# Machine-learning estimates for real and hypothetical materials (not first-principles results)

ML-r2SCAN+rVV10 gives two-layer As2SO6 (remark: this method failed a lab check) a separation work of 0.315 J m⁻². ML-r2SCAN+rVV10 predicts that two-layer PtNbSe4 (remark: this method failed a lab check) has a separation work of 0.362 J m⁻². ML-r2SCAN+rVV10 predicts that bilayer ThTe2Br2 (remark: this method failed a lab check) has a separation work of 0.229 J m⁻². ML-r2SCAN+rVV10 predicts that two-layer TaSe2 (remark: this method failed a lab check) has a separation work of 0.359 J m⁻². ML-r2SCAN+rVV10 gives two-layer Nb2AgTe4 (remark: this method failed a lab check) a separation work of 0.449 J m⁻². ML-r2SCAN+rVV10 gives two-layer V2CuS4 (remark: this method failed a lab check) a separation work of 0.423 J m⁻². ML-r2SCAN+rVV10 predicts that bilayer LaSe3 (remark: this method failed a lab check) has a separation work of 0.343 J m⁻². ML-r2SCAN+rVV10 predicts that two-layer ZnV2S4 (remark: this method failed a lab check) has a separation work of 0.395 J m⁻². ML-r2SCAN+rVV10 predicts that bilayer BiCl3 (remark: this method failed a lab check) has a separation work of 0.192 J m⁻². ML-r2SCAN+rVV10 predicts that bilayer Ta2Se3 (remark: this method failed a lab check) has a separation work of 0.356 J m⁻². ML-r2SCAN+rVV10 predicts that two-layer TaNi2S2 (remark: this method failed a lab check) has a separation work of 0.379 J m⁻². ML-r2SCAN+rVV10 gives two-layer MnAsS4 (remark: this method failed a lab check) a separation work of 0.296 J m⁻². ML-r2SCAN+rVV10 predicts that two-layer Nb2PdSe6 (remark: this method failed a lab check) has a separation work of 0.355 J m⁻². ML-r2SCAN+rVV10 predicts that two-layer AgLuO2 (remark: this method failed a lab check) has a separation work of 0.409 J m⁻². ML-r2SCAN+rVV10 predicts that bilayer V2AgS4 (remark: this method failed a lab check) has a separation work of 0.438 J m⁻². ML-r2SCAN+rVV10 gives two-layer GaTe (remark: this method failed a lab check) a separation work of 0.232 J m⁻².